ML estimates

Ca₂CuO₉Se₃ [Cc]
functional: ML-HSE
estimated energy band gap: 3.81 eV

NaO₈ScW₂ [C2/c]
functional: ML-r²SCAN
remark: without LO-TO splitting
top zone-centre optical mode: 942 cm⁻¹

CaLa₂S₄ [P2/m]
functional: ML-HSE
estimated energy band gap: 2.36 eV

SrYSb2O5 [P4/mmm]
functional: ML-r²SCAN
bulk modulus B: 86 GPa